- AgNa2AsO4 (space group I-42m), Na on As's site: ML-HSE (remark: further charges may be stable) E_CBM - E(+/0) 2.30 eV
- tin nitride (space group Fd-3m), C replacing N: ML-DD-RSH-CAM (remark: further charges may be stable) E_CBM - E(+/0) 0.88 eV
- SrIn2O4 (space group P21/c), F on O's site: ML-HSE (remark: further charges may be stable) E_CBM - E(+/0) 0.00 eV
- luzonite-type In0.25Ga0.75N, Sn replacing In: ML-HSE (remark: further charges may be stable) E_CBM - E(+/0) 0.02 eV
- ordered MgBr0.5Cl1.5 (space group R-3m), Al replacing Mg: ML-r2SCAN+rVV10 with HSE06 band edges (remark: further charges may be stable) E_CBM - E(+/0) 1.76 eV
- AgP15 (space group P-1), F replacing P: ML-HSE (remark: further charges may be stable) E_CBM - E(+/0) 1.16 eV
- CuVO3 (space group R-3), Cl on O's site: ML-r2SCAN with HSE06 band edges (remark: further charges may be stable) E_CBM - E(+/0) 0.67 eV
- Ba3Si2As4 (space group C2/c), S replacing As: ML-r2SCAN+rVV10 with HSE06 band edges (remark: further charges may be stable) E_CBM - E(+/0) 0.00 eV